Machine-learning estimates, not calculations

| Crystal | Symmetry | Case | Functional | Migration barrier [eV] |
|---|---|---|---|---|
| bixbyite Sc2O3 | Ia-3, cubic | Bi_i migration, q = +5 | estimated r2SCAN | 2.48 |